Estimates, from a fitted model

# ML-estimated energy of formation [eV/atom]; ML-estimated Debye temperature Θ_D [K]; ML-estimated linear thermal expansion coefficient [10⁻⁶ K⁻¹]
RbCdReCl7 is -1.3, 152, 25.9
Co(SbSe₂)₂ is -0.30, 171, 15.5
GdO₂ is -3.3, 402, 10.8
Na2ReCl6 is -1.4, 180, 28.5
sodium metaplumbate is -1.5, 351, 20.3
Sc₂Ge is -0.9, 420, 12.2
Gd₂B₅HO₁₁ is -2.9, 558, 9.7
La₃Ni₂₂ is -0.20, 362, 12.2
Co0.1Ni0.92O2 is -0.9, 455, 9.5
Gd4CoMg is -0.18, 191, 14.8
KAg₅O₃ is -0.43, 176, 17.1
Co₃O (Pm3̄n) is -0.46, 393, 11.7
CsZnF3 is -2.9, 272, 20.6
Cu10V7 is 0.07, 399, 12.3
Ti₃Co is -0.23, 364, 10.0
Tb5Te3 (P63/mcm) is -1.2, 190, 13.6
H₂O₅SeZn is -1.2, 360, 15.1
BaCu₂RhF₉ is -2.4, 279, 15.3
Rb3CeI6 is -1.7, 108, 29.6
Na₃Zr₀.₀₆Al₀.₉₄N₂ (Ia3̄) is -0.62, 497, 20.9
Cr3Te2Pb6O19 is -1.5, 244, 13.7
LaN₂ is -1.0, 391, 12.6
W₀.₉₉Sb₀.₀₁O₃ is -2.2, 393, 4.9
BaBi is -1.0, 140, 17.4
Rh₂S₅ is -0.52, 415, 9.2
PbPtS3 is -0.38, 197, 12.2
iron trihydride is 0.08, 734, 16.1
Sr₃Ho₄O₉ is -3.6, 385, 9.3
diphosphorus trisulfide is -0.25, 226, 25.5
Cs₂KNdCl₆ is -2.5, 164, 30.8
Er2Tc2Se7 is -1.1, 229, 11.3
NaZnN is -0.23, 461, 20.0